Ta(110) on ThO2(111) (fluorite structure) by ML-r²SCAN+rVV10 with HSE06 band edges => electron barrier 1.8 eV
CoAl(110) bonded to X2 oxyorthosilicate-structured Y₂SiO₅(001) by ML-r²SCAN+rVV10 with HSE06 band edges => electron barrier 3.2 eV
Os(0001) bonded to TiO₂(110) (brookite type) by ML-r²SCAN+rVV10 with HSE06 band edges => electron barrier 0.6 eV
Ir(001) on KCl(001) (rock salt structure) by ML-r²SCAN+rVV10 with HSE06 band edges => electron barrier 3.2 eV
NiAl(110) bonded to thortveitite-structured Y₂Si₂O₇(110) by ML-r²SCAN+rVV10 with HSE06 band edges => electron barrier 2.3 eV
In(101) on Pb-ended PbTiO3(100) (tetragonal perovskite structure) by ML-r²SCAN+rVV10 with HSE06 band edges => electron barrier 1.1 eV
Re(0001) bonded to Zr-terminated orthorhombic perovskite-structured CaZrO₃(010) by ML-r²SCAN+rVV10 with HSE06 band edges => electron barrier 2.2 eV
Pb(111) bonded to rock salt-structured NaCl(001) by ML-r²SCAN+rVV10 with HSE06 band edges => electron barrier 2.8 eV